Estimates, from a fitted model

# ML-estimated thermal conductivity [W/(m K)]; ML-estimated enthalpy of formation [eV/atom]; ML-estimated mean atomic volume [Å³]; ML-estimated Debye temperature θ_D [K]; ML-estimated bulk modulus [GPa]
cubic Sr0.31Zn0.69Se (#216) = 1.50 -1.28 25 244 49.7
cubic F1.12Zr0.588Ir0.392Sb0.9 (#216) = 3.65 -1.93 19.1 228 80
Hf0.18Ti0.82Se2 = 2.65 -1.25 22 225 39.9
MgCr1.93Ga0.07O4 = 9.8 -2.64 10.3 636 192
LiY0.4Lu0.6F4 = 4.11 -4.04 11.7 380 85
RbNd(SeO4)2 = 1.81 -1.81 15.3 298 50
Sb1.9As0.1O3 = 1.52 -1.45 16.5 256 32.8
Mg3Te2S = 3.66 -1.27 29 230 46.3
Hf0.8Y0.2O1.91 (Fm-3m) = 2.02 -3.85 12.0 460 187
Si0.75Ge2.25N3.71O0.22 = 17.1 -0.59 12.1 647 175
V6Si2PtO9 = 3.34 -2.37 10.7 541 178
LaSeCl = 1.45 -2.50 26 261 62
AgIn(SiO3)2 = 3.09 -2.39 12.2 454 121
NdDyGe2O7 = 2.27 -2.89 13.5 405 131
KInBr6Hg = 0.489 -1.10 34 112 12.6
Bi(TeO4)F = 1.64 -1.43 13.6 304 69
Ba3Sb6Si4O26 = 3.78 -2.39 14.0 408 73
Li2NaP = 4.09 -0.69 17.2 525 31.8
Sr12Hf3Cu4O22 = 1.71 -2.88 14.2 407 114
Tm3Nb2Ni3As5 = 8.5 -0.97 17.2 293 122
SbH3O4 = 5.0 -1.28 8.9 456 57
Gd3Y0.03Al0.97N0.905O0.1 = 6.5 -1.01 22 297 82
Sr2W3O8 = 4.77 -2.54 13.2 408 154
CoBiS = 3.30 -0.31 18.3 289 100